1. BaCo2O5Sr (Ima2, orthorhombic): ML-r2SCAN+U hole effective mass m_h* 2.37 m₀
2. Bi2Li3Mg2NbO9 (P3m1, trigonal): ML-r²SCAN hole effective mass m_h* 1.86 m₀
3. Ni3O20Y9 (P1, triclinic): ML-r2SCAN+U hole effective mass m_h* 8.3 m₀
4. CdGa2S4 (I-4): ML-r²SCAN hole effective mass m_h* 1.41 m₀